Machine-learning estimates, not calculations

compound & space group & system & theory & remark & result \\
\hline
monoclinic ordered Hf₀.₅Zr₀.₅O₂ & Pc & complex of Li at the Hf position and Be at the Zr position, an ordered alloy & estimated HSE06 & shallow levels aren't counted & charge-state transition level (+/0) referenced to the VBM 0.85 eV \\
rutile SnO₂ & - & complex of the Cu interstitial and the C interstitial & estimated HSE06 & shallow levels aren't counted & charge-state transition level (5+/3+) referenced to the VBM 1.29 eV \\
diamond cubic Si & Fd3̄m & complex of the Be interstitial and Sr on a lattice site & estimated HSE06 & shallow levels aren't counted & charge-state transition level (+/0) referenced to the VBM 0.35 eV \\
α-BeO & - & complex of Zn at the Be position and Li at the Be position & ML-HSE06 & shallow levels aren't counted & charge-state transition level (+/0) referenced to the VBM 0.5 eV \\